Estimated by a model fitted to DFT

ML-predicted r2SCAN+rVV10 run on HoHg(100)/SiS2(110) stack (remark: this method failed a lab check: work of separation) finished: interface separation energy = 2.25 J/m2
ML-predicted r2SCAN+rVV10 run on Pt3Te4(0001)/α-W(110) stack finished: interface separation energy = 2.15 J/m2
ML-predicted r2SCAN+rVV10 run on InN(11-20)/YCuO2(11-22) stack finished: interface separation energy = 1.88 J/m2
ML-predicted r2SCAN+rVV10 run on LaTaO4(001)/Ca3WO6(010) stack finished: interface separation energy = 1.71 J/m2
ML-predicted r2SCAN+rVV10 run on fluorite-type CeO2(111)/Li(110) interface (remark: this method failed a lab check: a work of adhesion's change between two substrates) finished: work of interfacial separation per unit area = 2.08 J/m2
ML-predicted r2SCAN+rVV10 run on Fe(100)/Fe3Al(110) stack finished: interface separation energy = 4.65 J/m2
ML-predicted r2SCAN+rVV10 run on valentinite-type Sb2O3(100)/Al(001) interface (remark: this method failed a lab check: a work of adhesion's change between two substrates) finished: work of interfacial separation per unit area = 0.27 J/m2
ML-predicted r2SCAN+rVV10 run on TiSb2(101)/KBr(110) stack (remark: this method failed a lab check: work of separation) finished: interface separation energy = 0.52 J/m2
ML-predicted r2SCAN+rVV10 run on Fm-3m Co2MnSn(110) on Pnma PtSi(101) finished: interface separation energy = 3.06 J/m2
ML-predicted r2SCAN+rVV10 run on LiGa(100)/CaO(100) stack (remark: this method failed a lab check: work of separation) finished: interface separation energy = 0.78 J/m2
ML-predicted r2SCAN+rVV10 run on X2 oxyorthosilicate-type Y2SiO5(−111)/Zn(0001) interface (remark: this method failed a lab check: a work of adhesion's change between two substrates) finished: work of interfacial separation per unit area = 0.75 J/m2
ML-predicted r2SCAN+rVV10 run on Rh(001) on CoSi2(110) (fluorite structure) (remark: this method has passed no lab check, and failed one on pairs that react) finished: work of interfacial separation per unit area = 4.71 J/m2
ML-predicted r2SCAN+rVV10 run on Bi(01-12)/Cs2S3(110) stack (remark: this method failed a lab check: work of separation) finished: interface separation energy = 0.24 J/m2
ML-predicted r2SCAN+rVV10 run on Fd-3m LiGa(100) on P63/mmc Be(0001) finished: interface separation energy = 1.82 J/m2
ML-predicted r2SCAN+rVV10 run on α-W(110)/HfSiS(001) stack finished: interface separation energy = 2.1 J/m2
ML-predicted r2SCAN+rVV10 run on I-42d ZnGeP2(110) on R-3c RhF3(0001) finished: interface separation energy = 2.28 J/m2
ML-predicted r2SCAN+rVV10 run on RbLaS2(10-14)/ZnSe(110) stack finished: interface separation energy = 0.44 J/m2
ML-predicted r2SCAN+rVV10 run on Pm-3n V3Si(100) on P63/mmc C(0001) finished: interface separation energy = 0.99 J/m2
ML-predicted r2SCAN+rVV10 run on TiO2(001) (brookite type)/Pb(001) interface (remark: this method failed a lab check: a work of adhesion's change between two substrates) finished: work of interfacial separation per unit area = 0.44 J/m2
ML-predicted r2SCAN+rVV10 run on CoSn2(101)/Sr2Ru3O10(100) stack finished: interface separation energy = 1.29 J/m2
ML-predicted r2SCAN+rVV10 run on Pm-3m NbO(100) on I41/amd Zr9S2(001) finished: interface separation energy = 4.15 J/m2
ML-predicted r2SCAN+rVV10 run on Bi(0001) on LaGaO3(010) (orthorhombic perovskite structure) (remark: this method failed a lab check: a work of adhesion's change between two substrates) finished: work of interfacial separation per unit area = 1 J/m2
ML-predicted r2SCAN+rVV10 run on Ta(110) on Ni2B(101) (CuAl2 structure) (remark: this method has passed no lab check, and failed one on pairs that react) finished: work of interfacial separation per unit area = 4.93 J/m2
ML-predicted r2SCAN+rVV10 run on Pm-3m SrHg(111) on P-3m1 CaMg2Sb2(0001) (remark: this method failed a lab check: work of separation) finished: interface separation energy = 0.94 J/m2
ML-predicted r2SCAN+rVV10 run on I4/mmm Sr4P2O(101) on P212121 BaSiO3(001) finished: interface separation energy = 0.83 J/m2
ML-predicted r2SCAN+rVV10 run on NbB(001)/DyH2(111) stack finished: interface separation energy = 2.51 J/m2
ML-predicted r2SCAN+rVV10 run on Pd(100)/RuO2(110) stack finished: interface separation energy = 2.03 J/m2
ML-predicted r2SCAN+rVV10 run on I-4 Zr3Te(110) on I4/mmm In(101) finished: interface separation energy = 3.13 J/m2
ML-predicted r2SCAN+rVV10 run on Ta-terminated CuAl2-type Ta2B(001)/Ca(111) interface (remark: this method has passed no lab check, and failed one on pairs that react) finished: work of interfacial separation per unit area = 2.17 J/m2
ML-predicted r2SCAN+rVV10 run on hexagonal La(0001)/Nb3Sn(111) stack finished: interface separation energy = 2.72 J/m2
ML-predicted r2SCAN+rVV10 run on ZrMo2O8(11-1)/Ta2O5(111) stack finished: interface separation energy = 1.22 J/m2
ML-predicted r2SCAN+rVV10 run on ZrC(100)/Nb4N5(001) stack finished: interface separation energy = 2.32 J/m2